amorphous Au56B24Zr7Fe13 was studied in ML-r2SCAN (remark: a learned potential made the glass), where its E_form equals -0.1 eV/atom.
Within ML-r2SCAN+rVV10, amorphous Ti13.2Hf11.8Zr5.3Nb2.6O67.1 (remark: a learned potential made the glass) is found to have an E_form of -3.5 eV/atom.
Within ML-r2SCAN+rVV10, amorphous Ta–Si–O–N (16.7 at.% Ta, 14.8 at.% Si, 63 at.% O and 5.5 at.% N) (remark: a learned potential made the glass) is found to have an E_form of -2.8 eV/atom.
Within ML-r2SCAN+rVV10, amorphous Si–Zr–O–N (29.9 at.% Si, 10 at.% Zr, 21.1 at.% O and 39.1 at.% N) (remark: a learned potential made the glass) is found to have an E_form of -1.8 eV/atom.
Within ML-r2SCAN+rVV10, amorphous Sr13.9Mg13.4Zr10.8Ga5.2O56.7 (remark: a learned potential made the glass) is found to have an E_form of -3.1 eV/atom.
Within ML-r2SCAN+rVV10, amorphous Al32.9Mg4Ti3.2O59.8 (remark: a learned potential made the glass) is found to have an E_form of -3.2 eV/atom.
amorphous Zr25.2Si4.4Al4.4O65.9 was studied in ML-r2SCAN+rVV10 (remark: a learned potential made the glass), where its E_form equals -3.5 eV/atom.
Within ML-r2SCAN, amorphous AuNiP (atomic ratio Au:Ni:P = 45:43:12) (remark: a learned potential made the glass) is found to have an E_form of -0.1 eV/atom.
Within ML-r2SCAN, amorphous Fe62Si24Ta14 (remark: a learned potential made the glass) is found to have an E_form of -0.1 eV/atom.
Within ML-r2SCAN+rVV10, amorphous Ge29Sb15S56 (remark: a learned potential made the glass) is found to have an E_form of -0.2 eV/atom.
amorphous Ge–Ba–La–Hf–O–N (23.2 at.% Ge, 8.2 at.% Ba, 6.9 at.% La, 2.4 at.% Hf, 37.9 at.% O and 21.3 at.% N) was studied in ML-r2SCAN+rVV10 (remark: a learned potential made the glass), where its E_form equals -1.9 eV/atom.
amorphous NiCoB (atomic ratio Ni:Co:B = 78:11:11) was studied in ML-r2SCAN (remark: a learned potential made the glass), where its E_form equals 0.1 eV/atom.